# Predictions of a model fitted to DFT

ML-r2SCAN with hybrid band edges gives a-Hf0.6Zn0.4O1.6/GaN (remark: a learned potential made the glass; this method failed a lab check) a conduction band offset (Hf0.6Zn0.4O1.6 relative to GaN) of 1.3 eV.

ML-DFT-r2SCAN predicts that V5Pd4Pt (P4/mmm) has a plasma energy ħω_p of 3.7 eV.

ML-DFT-HSE06 predicts that the C_O defect in Cd2H2O9SnV2 (P21/c, #14) (remark: further charges may be stable) has a (+/0) donor level above the valence band of 1.8 eV.

ML-DFT-r2SCAN gives CdO3Si (R-3, #148) a lattice contribution to the thermal conductivity at 300 K (directional average, single isotope per element, r2SCAN + BTE) of 10 W/mK.

an ML model of a dielectric-dependent hybrid + spin-orbit coupling gives BaSn0.5Ge0.5O3/Ba0.5Ca0.5ZrO3 on SrTiO3(001) (remark: this method failed a lab check) a VBM of BaSn0.5Ge0.5O3 relative to Ba0.5Ca0.5ZrO3 of 0.1 eV.

an ML model of the study of a defect (r2SCAN+rVV10, against HSE06's band edges) predicts that interstitial K in KNaMg2GeAsP2 (P21/c) (remark: further charges may be stable) has a ΔEf of the defect at midgap under optimal growth conditions for its formation of 1.4 eV.

ML-DFT-r2SCAN gives the (110) surface of KNbO6SrZr (F-43m, #216) a γ_surf of 1.3 J m⁻².

ML-r2SCAN+rVV10 gives amorphous Ca10Sb4Te78Se8 (remark: a learned potential made the glass) a formation energy of -0.1 eV/atom.

ML-DFT-HSE06 gives Mg17O32Ta6 (R-3m, #166) an estimated bandgap of 5.6 eV.

ML-DFT-r2SCAN gives amorphous Si90Ga10 oxide (remark: a learned potential made the glass) a static relative permittivity εr of 4.1.

ML-DFT-r2SCAN gives Fe2MoO6 (I41/acd, #142) a bulk elastic modulus of 114 GPa.

ML-r2SCAN with hybrid band edges, after melting in r2SCAN gives a-Hf0.9B0.1O1.95/SiGe (remark: this method failed a lab check) a conduction band offset (Hf0.9B0.1O1.95 relative to SiGe) of 2.1 eV.

ML-r2SCAN+rVV10 gives ClF2IPb2 (P4/nmm, #129) a hole effective mass mp* of 1.1 mₑ.

ML-DFT-r2SCAN predicts that one titanium and one zinc atom with their lattice sites swapped in TiZn (P4/mmm, #123) (charge: 0) has a formation energy of a pair of neighbouring anti-site defects of 1.6 eV.

ML-DFT-r2SCAN predicts that a-ZnBZrSiON (21.1 at.% Zn, 11.5 at.% B, 7.3 at.% Zr, 6 at.% Si, 32.5 at.% O and 21.6 at.% N) (remark: a learned potential made the glass) has a static relative permittivity εr of 13.

ML-r2SCAN+rVV10 with HSE06 band edges gives In on Sr's site in Sr2InSiP (P21/m) (in the growth that favours it most) (remark: further charges may be stable) a formation energy (EF = Eg/2) of 1.6 eV.

ML-DFT-r2SCAN gives B4MoTaW2 (Pmm2, #25) a shear modulus of 213 GPa.

ML-r2SCAN+rVV10 predicts that the BeO(10−10) (wurtzite structure)–Ba(110) interface (remark: this method failed a lab check) has a work of separation of 0.6 J m⁻².

ML-DFT-r2SCAN predicts that Nb4VP3O20 (P21) has a static relative permittivity of 18.

ML-r2SCAN+rVV10 with HSE06 band edges predicts that R3m BaTiO3(11-20) on P42/nmc ZrO2(001), fit 3 has a VBM of BaTiO3 relative to ZrO2 of 0.4 eV.

ML-DFT-r2SCAN predicts that Al8As3P3Sb2 (P-1, #2) has an electronic part of the relative permittivity at the r²SCAN level of 9.

ML-DFT-r2SCAN gives As2BSi (C2/m, #12) a shear modulus of 23 GPa.

ML-r2SCAN+D3 predicts that a-Se-Ge-Si (26 at.% Ge and 14 at.% Si, balance Se) (remark: a learned potential made the glass) has a formation energy of -0.3 eV/atom.

ML-DFT-r2SCAN predicts that BaMg2Zn (P4mm, #99) has a plasma energy ħω_p of 4.3 eV.

ML-r2SCAN+rVV10 predicts that BiOBr monolayer contacted by NbS2 has an unrelaxed work of separation W_sep of 0.2 J m⁻².

ML-DFT-HSE06 predicts that the Al_Zn defect in Al3O6Sn2Sr2Te6Zn3 (P1, #1) (remark: further charges may be stable) has a (+/0) donor level above the valence band of 1.1 eV.

ML-r2SCAN+rVV10 predicts that Tb3HoTl4S8 (F-43c) has a hole effective mass mp* of 0.4 mₑ.

ML-r2SCAN+rVV10 predicts that a CuBS2(110)/CuInSe2(103) junction, coincidence cell 2 (remark: this method failed a lab check) has a work of separation of 0.4 J m⁻².

ML-r2SCAN+rVV10 gives Rh(111) on CaF2(111) (fluorite structure) (remark: this method failed a lab check) a work of separation of 0.6 J m⁻².

ML-DFT-r2SCAN gives In7SbSe20 (P-1, #2) a bulk elastic modulus of 16 GPa.

ML-r2SCAN+rVV10 gives CuGdSeTe3Zn2 (P1, #1) a shear modulus of 22 GPa.

an ML model of a learned potential predicts that amorphous Sc/La-doped SiO₂ (12 cation % Sc and 6 cation % La) has a mass density ρm of 2.6 g/cm^3.